This document contains no calculations or measurements, only machine-learned estimates of what each named method would give. Some random noise has been added.

Our ML-HSE06 estimate of the association energy (energy released on pairing, with all species neutral) for a pair of adjacent defects in Ge comprising substitutional Ru on the Ge site and an extra W atom between lattice sites is about 1.5 eV.
With ML-HSE06, the defect-pair binding energy for a defect pair in SiGe, ordered as zinc blende (the real alloy is random) with substitutional Cd on the Ge site next to an interstitial Zn atom (remark: all defects neutral) is about 1.7 eV.
The defect-pair binding energy obtained with ML-HSE06 for a defect pair in SiGe, ordered as zinc blende (the real alloy is random) with Mn on the Si sublattice next to substitutional Sc on the Ge site (remark: all defects neutral) is 1.7 eV.
The entry for a single Al atom replacing Ge paired with one La atom in place of a host Si atom at nearest-neighbour distance in SiGe records the ML-HSE06 binding energy (energy released when two neutral defects form a neutral pair) as 0.8 eV.
The entry for a vacancy decorated with two Sn and two Te on adjacent substitutional sites in Ge (Fd-3m) records the ML-HSE06 total binding energy (energy released on assembling the neutral cluster from isolated neutral defects) as about 5.6 eV.
Entry for In on a host lattice site immediately neighbouring substitutional Ta on the Ge site in germanium: ML-HSE06 pair binding strength (energy by which the neutral pair lies below its separate neutral constituents) = 0.6 eV.
Entry for interstitial Pd added to a vacancy with one Ga on neighbouring lattice sites in Si: ML-HSE06 trapping energy (energy released when the neutral cluster binds one more neutral interstitial) = about 3.7 eV.
